Predictions of a model fitted to DFT (not first-principles results).

* a-Ga–Ge–Se–S (18 at.% Ga, 46 at.% Ge, 21 at.% Se and 15 at.% S): ML-r2SCAN with HSE06's shift (remark: a learned potential made the glass; this method failed a lab check) predicted E_g (Tauc) 0.74 eV
* trigonal O6 Sr1 Ta1 Y1 (P312): ML-HSE06 electronic part of the relative permittivity (ε_el) 3.43
* hexagonal WC(11-20) contact on c-BN(110): ML-r2SCAN+rVV10 with HSE06 band edges (remark: this method failed a lab check) Schottky barrier height for electrons 3.15 eV
* NdGaO3 (R-3c): ML-HSE06 with spin-orbit coupling where it matters, over all directions CBM effective mass 0.43 m_0
* tetragonal Mg30 Mn1 O32 Ti1 (P4/mmm): ML-r2SCAN+U predicted band-gap energy 1.63 eV
* trigonal Al1 Li1 P2 Se6 (P-31c), temperature: 300: ML-r2SCAN+rVV10 average lattice thermal conductivity κ_L at room temperature without isotope scattering (Boltzmann transport equation, r2SCAN) 2.50 W m-1 K-1
* trigonal ordered Ge0.125Si0.875C (P-3m1), Ge on the Si site: ML-r2SCAN with HSE06 band edges (remark: further charges may be stable) (+1/0) defect level above the top of the valence band 0.01 eV
* (AsH4)2SnF6 (Fm-3m): ML-r2SCAN+rVV10 shear modulus G 7.0 GPa
* (001)-oriented orthorhombic Rh1 Sn1 Tm1 surface (Pnma): ML-r²SCAN work function Φ 3.34 eV
* trigonal Ca2 O2 Se1 Te1 Zn2 (P3m1): ML-HSE06 predicted band-gap energy 1.80 eV
* (102)-oriented orthorhombic Os1 Te2 Th3 surface (Pnma): ML-r²SCAN work function Φ 3.24 eV
* monoclinic Ca2 Hf4 N5 Pu1 U1 (P2/m): ML-r²SCAN predicted band-gap energy 0.00 eV
* rhombohedral B16 Cu8 Ge1 O48 Sn7 (R-3): ML-r2SCAN+U shear modulus G 85 GPa
* La3As5S8 (Pna21): ML-r²SCAN r2SCAN electronic dielectric constant 9.0
* In0.5625Ga0.4375As/In0.5Al0.3125Ga0.1875P heterostructure, strained to Al0.875Ga0.125Sb (001): ML-HSE06 + SOC (remark: this method failed a lab check) conduction-band offset (In0.5Al0.3125Ga0.1875P minus In0.5625Ga0.4375As) 0.68 eV
* (0001)-oriented rhombohedral Co3 Cu1 Sc2 surface (R-3m): ML-RPBE ΔE_ads(CH3) at the RPBE level 0.36 eV